Rough figures, taken from calculations and perturbed at random

| Formula | Symmetry | Case | Theory | Remark | Result |
|---|---|---|---|---|---|
| monoclinic HfO2 | P21/c | La_Hf-N_O pair | approximate HSE06 | La_Hf–N_O(+5) may not be converged; La_Hf–N_O(+4) may not be converged; the host may rearrange around La_Hf–N_O(+4) | +5/+4 level, VBM-referenced 0.64 eV |
| α-quartz SiO2 | P3221 | C occupying one Si site directly beside a single Al atom replacing Si | approximate HSE06 | - | thermodynamic charge transition level (0/-1) from the valence band 1.66 eV |
| 4H-SiC | P63mc | Al on Si's site next to F on C's site | approximate HSE06 | - | binding energy of the complex formed via Al_Si(-1) + F_C(+1) → Al_Si–F_C(0) 1.42 eV |
| silicon | - | N on Si's site next to a vacancy of Si | approximate HSE06 | - | charge-conserving binding energy for N_Si(0) + v_Si(-1) → N_Si–v_Si(-1) 2.44 eV |
| baddeleyite (ZrO2) | - | Cl_O substitutional defect and Ca occupying one Zr site on neighbouring sites | approximate HSE06 | - | energy released by the reaction Ca_Zr(-2) + Cl_O(0) → Ca_Zr–Cl_O(-2) 0.88 eV |